Estimates, from a fitted model

Columns: ML-estimated lattice constant a [Å]; ML-estimated Debye temperature Θ_D [K]; ML-estimated heat of formation [eV/atom]; ML-estimated incompressibility [GPa]
cubic BaZnCu4 (#216): 6.8, 230, -0.10, 66
cubic Ho4VZn (#216): 10.4, 200, -0.13, 57
F-43m LuNi0.9Co0.1Sb: 6.8, 310, -0.89, 107
cubic Sn0.81Cd0.19Te (#225): 6.7, 190, -0.31, 39.6
cubic La3.8Ce0.2IrCd (#216): 15.7, 150, -0.48, 51
hexagonal Nb2As0.95S0.05C (#194): 3.28, 520, -0.74, 218
cubic Pb0.516Co0.0199Cd0.3781Sr0.085F2 (#225): 6.16, 250, -2.53, 67
P63/mcm Hf5Ga0.53Sn2.85Pt0.15: 8.7, 260, -0.59, 121
cubic Nb3.95Ge0.05 (#223): 3.75, 270, -0.04, 180
tetragonal YbCd2P2 (#139): 4.19, 260, -0.70, 67
cubic TmTlCu2 (#225): 6.6, 230, -0.30, 91
tetragonal Sm2ScO2 (#139): 4.25, 330, -2.61, 87
tetragonal Ba2Cu3S2O2 (#139): 4.05, 270, -1.50, 71
hexagonal CaNaBi (#186): 6.7, 210, -0.79, 31.7
P63/m Al6B5S15F3: 9.6, 360, -1.30, 35.5
tetragonal NdAl1.46Si0.54 (#141): 5.40, 390, -0.68, 80
hexagonal HfCuSb (#186): 4.09, 280, -0.47, 105
trigonal LaPtMgAs2 (#164): 4.39, 260, -1.11, 82
rhombohedral PtFeO2 (#166): 2.88, 390, -1.10, 224
cubic Co0.81Fe0.19Ge (#198): 5.17, 400, -0.18, 161
I41/a TcAgSe4: 6.9, 180, -0.30, 46.9
cubic Zr4V7Sn (#227): 8.8, 290, -0.19, 132
trigonal Li2PTe3 (#150): 7.8, 160, -0.58, 20.8
cubic CsAlF3 (#221): 5.36, 290, -3.17, 45.2